Surrogate-model predictions for materials that may not exist (not calculations)

[ML-DFT (r2SCAN)] interface between Ta5Si3 and InAs(110): interfacial energy = 1.38 J/m^2
[ML-DFT (r2SCAN)] interface between LaPt2 and ZnTe(001): interfacial energy = -0.03 J/m^2
[ML-DFT (r2SCAN)] interface between HfRh3 and ZnO(0001): interfacial energy = -0.78 J/m^2
[ML-DFT (r2SCAN)] interface between YIr2 and InAlP2(110): interfacial energy = 0.29 J/m^2
[ML-DFT (r2SCAN)] HfNi2Ga on CdSe(0001): interfacial energy = -0.10 J/m^2
[ML-DFT (r2SCAN)] interface between Gd3Si5 and N-terminated diamond(001): interfacial energy = 2.02 J/m^2
[ML-DFT (r2SCAN)] Cu on Ge(110): interfacial energy = 1.00 J/m^2
[ML-DFT (r2SCAN)] interface between Dy and β-Ga2O3(-201): interfacial energy = -6.97 J/m^2
[ML-DFT (r2SCAN)] interface between Au2Bi and diamond(111): interfacial energy = 3.76 J/m^2
[ML-DFT (r2SCAN)] interface between La3In and GaSb(110): interfacial energy = -2.00 J/m^2
[ML-DFT (r2SCAN)] interface between PdCoO2 and 3C-SiC(001): interfacial energy = -2.79 J/m^2
[ML-DFT (r2SCAN)] interface between ScNiGa2 and GaAs(001): interfacial energy = 0.49 J/m^2
[ML-DFT (r2SCAN)] interface between YH2 and AlGaN2(10-10): interfacial energy = 0.52 J/m^2
[ML-DFT (r2SCAN)] interface between Pt7Cu and InGaP2(110): interfacial energy = -0.68 J/m^2
[ML-DFT (r2SCAN)] interface between Hf2Ga3 and InGaP2(001): interfacial energy = 0.38 J/m^2
[ML-DFT (r2SCAN)] ScPd3 on AlGaN2(10-10): interfacial energy = 0.95 J/m^2
[ML-DFT (r2SCAN)] interface between LaB6 and Si(110), with segregated Ca: interfacial energy = 1.07 J/m^2
[ML-DFT (r2SCAN)] interface between WN and β-Ga2O3(010): interfacial energy = -0.71 J/m^2
[ML-DFT (r2SCAN)] interface between PdZn and GaAs(110): interfacial energy = 1.00 J/m^2
[ML-DFT (r2SCAN)] interface between TiB2 and β-Ga2O3(100): interfacial energy = -0.37 J/m^2
[ML-DFT (r2SCAN)] interface between Nb3Te and β-Ga2O3(001): interfacial energy = -0.59 J/m^2
[ML-DFT (r2SCAN)] interface between CrB and AlP(001): interfacial energy = 2.22 J/m^2
[ML-DFT (r2SCAN)] interface between TaCr2 and GaN(0001): interfacial energy = 1.15 J/m^2
[ML-DFT (r2SCAN)] interface between ZrSi2 and CdS(000-1): interfacial energy = -0.91 J/m^2
[ML-DFT (r2SCAN)] interface between Rh2Ge and O-terminated diamond(111): interfacial energy = -1.64 J/m^2
[ML-DFT (r2SCAN)] interface between CuAl and H-terminated diamond(001): interfacial energy = 1.64 J/m^2
[ML-DFT (r2SCAN)] interface between IrSn2 and 4H-SiC(000-1): interfacial energy = 1.51 J/m^2
[ML-DFT (r2SCAN)] interface between Rh2P and c-BN(001): interfacial energy = 4.62 J/m^2
[ML-DFT (r2SCAN)] interface between PdSn and Si(001), with segregated Li: interfacial energy = 0.57 J/m^2
[ML-DFT (r2SCAN)] interface between AuIn2 and GaSb(001): interfacial energy = 0.56 J/m^2
[ML-DFT (r2SCAN)] interface between TiFe and AlN(10-10): interfacial energy = 2.45 J/m^2
[ML-DFT (r2SCAN)] interface between ErS and AlGaN2(000-1): interfacial energy = 0.59 J/m^2